Surrogate-model predictions

crystal	theory	remark	ideal work of separation [J m⁻²]
pyrite-type PdAs2(111)/hexagonal Y5Ge3(0001)	estimated r2SCAN+rVV10	-	2.96
orthorhombic SrZnO2(001)/monoclinic ScAl3N4(010) [wurtzite (11-20)]	estimated r2SCAN+rVV10	-	1.78
Fd-3m TiW(100) [bcc (100)] on Fd-3m Si(111)	estimated r2SCAN+rVV10	this method failed a lab check: work of separation	4.34
rhombohedral Bi(0001)/hexagonal YCu5(0001)	estimated r2SCAN+rVV10	-	1.26
R-3m As(0001) on Fm-3m GeTe(111)	estimated r2SCAN+rVV10	this method failed a lab check: work of separation	0.35
orthorhombic Ta5B6(010)/tetragonal NbPd3(112)	estimated r2SCAN+rVV10	-	4.79
orthorhombic perovskite-structured LaInO3(010) covered by Al(001)	estimated r2SCAN+rVV10	this method failed a lab check: a work of adhesion's change between two substrates	2.94
α-Ga(100)/hexagonal LaGa2(0001)	estimated r2SCAN+rVV10	-	2.85
3C-Ag(111)/orthorhombic HfSi(210)	estimated r2SCAN+rVV10	-	2.16
tetragonal TiH2(112)/β-BeO2H2(001)	estimated r2SCAN+rVV10	this method failed a lab check: work of separation	0.82
hexagonal AgCoO2(0001)/scheelite-type CaWO4(112)	estimated r2SCAN+rVV10	-	0.77
cubic Ca(100)/rhombohedral RbDyS2(10-11)	estimated r2SCAN+rVV10	this method failed a lab check: work of separation	1.01
fluorite-structured CeO2(111) covered by Cu(111)	estimated r2SCAN+rVV10	this method failed a lab check: a work of adhesion's change between two substrates	1.4
tetragonal Ta5Si3(110)/cubic Sc3InN(110)	estimated r2SCAN+rVV10	-	2.62
cubic GaAs(110)/double perovskite Ca3WO6(10-1)	estimated r2SCAN+rVV10	-	0.99
Pm-3m PdCu3(110) on P63/mmc Ti(10-11)	estimated r2SCAN+rVV10	-	4.53